Calculated results with some random noise added

alpha-aluminium oxide (R-3c, #167), Cl-F pair (Cl<sub>O</sub>–F<sub>O</sub>)
functional: approximate HSE06
binding energy of the complex (E<sub>F</sub> = E<sub>v</sub> + E<sub>g</sub>/2, isolated defects minus complex): -0.1 eV